Output of a DFT surrogate for real and hypothetical materials:

At the ML-r²SCAN with HSE06 band edges level, a missing sodium atom (v_Na) in trigonal HfAgNaF6 (P-31c, no. 163) (in the growth that favours it most) (remark: further charges may be stable) shows a formation energy with Fermi level in mid gap of -0.45 eV.
According to an ML model of the study of a defect (r²SCAN, against HSE06's band edges, with one trapped carrier's self-interaction removed), Li on Sr's site in Sr2GaTaO6 (I4/m) (remark: further charges may be stable) has a defect's formation energy in mid-gap, under the growth that favours it of 0.42 eV.
At the ML-r²SCAN with HSE06 band edges level, interstitial hydrogen (H_i) in orthorhombic RbCl·H2O (Pmm2, no. 25) (in the growth that favours it most) (remark: further charges may be stable) shows a formation energy with Fermi level in mid gap of 1.31 eV.
According to ML-r²SCAN with HSE06 band edges, a fluorine substitutional on arsenic (F_As) in monoclinic PtAs2 (P21/c, no. 14) (in the growth that favours it most) (remark: further charges may be stable) has a formation energy with Fermi level in mid gap of 1.49 eV.
According to ML-r²SCAN with HSE06 band edges, a praseodymium substitutional on yttrium (Pr_Y) in monoclinic Y2Si2O7 (P21/c, no. 14) (in the growth that favours it most) (remark: further charges may be stable) has a formation energy with Fermi level in mid gap of 0.28 eV.
According to ML-r²SCAN with HSE06 band edges, interstitial hydrogen (H_i) in triclinic MgH2 (P-1, no. 2) (in the growth that favours it most) (remark: further charges may be stable) has a formation energy with Fermi level in mid gap of 1.24 eV.
At the ML-r²SCAN with HSE06 band edges level, a niobium substitutional on oxygen (Nb_O) in rhombohedral Sr7ZrB6O18 (R-3, no. 148) (in the growth that favours it most) (remark: further charges may be stable) shows a formation energy with Fermi level in mid gap of 3.41 eV.
According to ML-r²SCAN with HSE06 band edges, interstitial O in Al2GeO5 (P-1) (in the growth that favours it most) (remark: further charges may be stable) has a formation energy with Fermi level in mid gap of 4.19 eV.
According to an ML model of the study of a defect (r²SCAN+rVV10, against HSE06's band edges), an arsenic substitutional on selenium (As_Se) in orthorhombic Nd3NSe3 (Pnma, no. 62) (remark: further charges may be stable) has a defect's formation energy in mid-gap, under the growth that favours it of 1.21 eV.
At the ML model of the study of a defect (r²SCAN, against HSE06's band edges) level, nickel in an interstitial position (Ni_i) in monoclinic CdAg4Ge2S7 (Cc, no. 9) (remark: further charges may be stable) shows a defect's formation energy in mid-gap, under the growth that favours it of 1.27 eV.
According to ML-r²SCAN+rVV10 with HSE06 band edges, a terbium substitutional on lanthanum (Tb_La) in rhombohedral CuLaBaSeS2 (R32, no. 155) (in the growth that favours it most) (remark: further charges may be stable) has a formation energy with Fermi level in mid gap of 0.13 eV.
At the ML-r²SCAN+rVV10 with HSE06 band edges level, interstitial zinc (Zn_i) in tetragonal ordered Cd0.25Zn0.75Se (P-4m2, no. 115) (in the growth that favours it most) (remark: further charges may be stable) shows a formation energy with Fermi level in mid gap of 1.43 eV.